# A fitted model's guesses for possibly hypothetical materials (not first-principles results)

We ran ML-r²SCAN on orthorhombic Ir4ZnAs3 (010) (space group #47) and found that its workfunction is 4.78 eV.

We ran ML-r2SCAN+rVV10 on fcc Ge (331) and found that its workfunction is 4.66 eV.